Rough figures, taken from calculations and perturbed at random

Task: estimate the approximate hybrid DFT (HSE06) result for a vacancy of C next to a vacancy of Si in 4H-SiC in P63mc (remark: v_Si can rearrange into a lower defect).
Answer: E_bind (> 0 is attractive) for V_C⁰ + V_Si²⁻ → (V_C–V_Si)²⁻ 3.87 eV

Task: estimate the approximate hybrid DFT (HSE06) result for an O vacancy paired with an O vacancy in tetragonal germanium oxide.
Answer: E_bind (> 0 is attractive) for neutral pair from neutral constituents 1.46 eV

Q: What does approximate hybrid DFT (HSE06) give for Ge at the Ga position paired with S at the N position in hexagonal gallium mononitride?
A: The E_bind (> 0 is attractive) for neutral pair from neutral constituents is -0.86 eV.

Task: estimate the approximate hybrid DFT (HSE06) result for a substitutional C dopant paired with the O interstitial in elemental silicon-I.
Answer: E_bind (> 0 is attractive) for Fermi energy at the valence band edge 0.66 eV

Q: What does approximate hybrid DFT (HSE06) give for N on O's site next to interstitial H in rhombohedral LaAlO3 in R-3c?
A: The E_bind (> 0 is attractive) for N_O⁻ + H_i⁻ → (N_O–H_i)²⁻ is 0.02 eV.

Q: What does approximate hybrid DFT (HSE06) give for Ga on Hf's site next to Sc on Hf's site in HfZrO4 in Pc (an ordered alloy) (remark: the host may rearrange around Ga_Hf–Sc_Hf(+1); a lower state of Ga_Hf–Sc_Hf(+1) may be missing; the host may rearrange around Ga_Hf(+1); the host may rearrange around Sc_Hf(+1))?
A: The E_bind (> 0 is attractive) for Fermi level at the host's own trapped hole's level is 0.89 eV.

Q: What does approximate hybrid DFT (HSE06) give for S at the N position paired with S at the N position in c-boron nitride?
A: The E_bind (> 0 is attractive) for Fermi energy at mid-gap is -0.55 eV.

Q: What does approximate hybrid DFT (HSE06) give for Se at the As position paired with Sn at the Ga position in zinc-blende gallium monoarsenide in #216?
A: The E_bind (> 0 is attractive) for Se_As⁺ + Sn_Ga⁺ → (Se_As–Sn_Ga)²⁺ is -0.68 eV.

Task: estimate the approximate hybrid DFT (HSE06) result for a Ga-on-Zn antisite paired with N at the O position in indium gallium zinc oxide in #10 (chemically ordered alloy).
Answer: E_bind (> 0 is attractive) for Ga_Zn⁺ + N_O⁻ → (Ga_Zn–N_O)⁰ 1.18 eV

Task: estimate the approximate hybrid DFT (HSE06) result for a vacancy of F next to a vacancy of F in CaF2 in Fm-3m.
Answer: E_bind (> 0 is attractive) for V_F⁰ + V_F⁰ → (V_F–V_F)⁰ 0.58 eV

Task: estimate the approximate hybrid DFT (HSE06) result for the H interstitial paired with the H interstitial in zirconium(IV) silicate in #141.
Answer: E_bind (> 0 is attractive) for Fermi energy at the valence band edge -0.01 eV

Q: What does approximate hybrid DFT (HSE06) give for Sn at the In position paired with a Ga vacancy in CuAu-type GaInAs2 (chemically ordered alloy) (remark: Sn_In–v_Ga can rearrange into a lower defect; v_Ga can rearrange into a lower defect)?
A: The E_bind (> 0 is attractive) for Fermi energy at the valence band edge is 0.2 eV.